Surrogate-model predictions

[estimated r²SCAN+rVV10] tetragonal TiAlN2 (001) [rock salt (100)] covered by tetragonal Mo3B2 (100): work of separation = 3.08 J/m²
[estimated r²SCAN+rVV10] hexagonal Zr3Al3C5 (0001) covered by tetragonal Nb5Se4 (110): work of separation = 1.45 J/m²